Machine-learning estimates for known or invented materials (not calculations)

Hf₆SiSe₅ (space group C2/m, No. 12) / ML-r²SCAN / electron-phonon resistivity at 300 K 47 μΩ-cm